{"formula": "Mn4V2Ni5Ir5W4", "sg": "P4/mmm", "xc": "ML-r2SCAN", "shear modulus [GPa]": 122}
{"formula": "KNiAu3(CN)6", "sg": "P312, no. 149", "xc": "ML-r2SCAN", "bulk modulus [GPa]": 34}